Ba24Ag20GePb3 (Cmcm) | ML-DFT-r2SCAN | reflectance (450 nm): 41 %
Zr4MgPd (P4/mmm) | ML-DFT-r2SCAN | reflectance (450 nm): 57 %
rhombohedral SrCaLa2Mg4 (R-3m, No. 166) | ML-DFT-r2SCAN | reflectance (450 nm): 57 %
SrPtZn2 (R3m) | ML-DFT-r2SCAN | reflectance (450 nm): 48 %
Ce3US8 (R-3m) | ML-r2SCAN+U | reflectance (450 nm): 30 %
Ca4Bi3As (Cmmm) | ML-r2SCAN+rVV10 | reflectance (450 nm): 35 %
HfIrAuZn (I-4m2) | ML-DFT-r2SCAN | reflectance (450 nm): 50 %
tetragonal LaNiPN (P4/nmm, No. 129) | ML-DFT-r2SCAN | reflectance (450 nm): 32 %